crystal; symmetry; theory; worst-axis resistivity scaling figure of merit ρ_0 × λ [×10⁻¹⁶ Ω m²]
Mg3Au3Mn2; Pmmm; ML-r2SCAN meta-GGA; 15.7
Ba₆PdPtNi₂; R3; ML-r2SCAN meta-GGA; 54